Li24Sb2SeS2N4 [I4_1md] by ML-r²SCAN -> maximum longitudinal piezoelectric strain constant 5.2 pC/N